ML estimates for possibly hypothetical materials (not first-principles results).

With ML-DD-RSH-CAM, we obtain for the Ru_Nb defect in yttrium niobate (C2/c) (remark: further charges may be stable) a (−/0) charge transition level above the VBM of 3.12 eV.